Task: estimate the ML-r2SCAN+rVV10 with HSE06 band edges result for R-3m KErTe2(10-11) on Pmc21 AlInN2(010) [wurtzite (10-10)] (remark: 4f levels left out).
Answer: band offset VBM(KErTe2) − VBM(AlInN2) 1.1 eV

Q: What does ML-r2SCAN give for huntite-type ErAl3B4O12?
A: The εs is 10.

Task: estimate the ML-r2SCAN, quasi-harmonic to first order result for Ag3AuIn2(WO4)6 [P-1].
Answer: mean linear thermal expansion coefficient at 300 K from r2SCAN 7 ppm/K

Q: What does ML-r2SCAN give for Ac3DyNb12O36 [Cc]?
A: The εs is 62.